Surrogate-model predictions for materials that may not exist

Ba<sub>2</sub>Re<sub>6</sub>S<sub>11</sub> (No. 167), T = 300 K by ML-r²SCAN => isotopically pure lattice thermal conductivity 1.76 W/(m K)
Sr2Cu2P2U2O13 (C2/c), at 300 K by ML-r²SCAN => isotopically pure lattice thermal conductivity 1.31 W/(m K)
CsK2NpAl2SiO10 (Pm) by ML-r²SCAN => κ<sub>L</sub> (avg., isotopically pure, 300 K, r2SCAN-BTE) 1.26 W/(m K)
C<sub>10</sub>H<sub>11</sub>ClO<sub>2</sub> (No. 2), T = 300 K by ML-r²SCAN => isotopically pure lattice thermal conductivity 1.52 W/(m K)
AsSiTe<sub>3</sub> (No. 148) by ML-r2SCAN+rVV10 => κ<sub>L</sub> (avg., isotopically pure, 300 K, r2SCAN-BTE) 1.67 W/(m K)
CsMgH<sub>3</sub> (No. 194), temperature: 300 by ML-r²SCAN => κ<sub>L</sub> (avg., isotopically pure, 300 K, r2SCAN-BTE) 6.0 W/(m K)
NaInTe2 (I-42d) by ML-r2SCAN+rVV10 => κ<sub>L</sub> (avg., isotopically pure, 300 K, r2SCAN-BTE) 0.77 W/(m K)
Na<sub>2</sub>ZrS<sub>3</sub> (No. 12), T = 300 K by ML-r²SCAN => isotopically pure lattice thermal conductivity 2.21 W/(m K)
AgSr3(CO3)4 (C2), at 300 K by ML-r²SCAN => isotopically pure lattice thermal conductivity 1.21 W/(m K)
MnZn<sub>2</sub>AlTe<sub>4</sub> (No. 31) by ML-r²SCAN => κ<sub>L</sub> (avg., isotopically pure, 300 K, r2SCAN-BTE) 7.2 W/(m K)
CsCeS<sub>2</sub> (No. 166), T = 300 K by ML-r2SCAN+rVV10 => isotopically pure lattice thermal conductivity 3.5 W/(m K)
Rb3MgScHfO6 (P-6c2) by ML-r2SCAN+rVV10 => κ<sub>L</sub> (avg., isotopically pure, 300 K, r2SCAN-BTE) 5.9 W/(m K)